Predictions of a model fitted to DFT:

Compound, Space group, Functional, Ferromagnetic stabilization energy relative to the lowest competing magnetic order [meV per magnetic atom]
trigonal ScMoO2, No. 147, ML-DFT (r2SCAN), -122
trigonal Co16Ni8Au3, No. 164, ML-DFT (r2SCAN), 15
trigonal Pt2GaCrO8, No. 149, ML-DFT (r2SCAN), 8
cubic Re2NbGa, No. 225, ML-OFR2, 7
orthorhombic Cu2Pd6Te, No. 71, ML-DFT (r2SCAN), 0
monoclinic CsCrS3, No. 9, ML-r2SCAN+U, -7
Ca6Cr3ScO12, P-1, ML-DFT (r2SCAN), -46
Ta2Zn4Ag3Ru, P31m, ML-DFT (r2SCAN), 0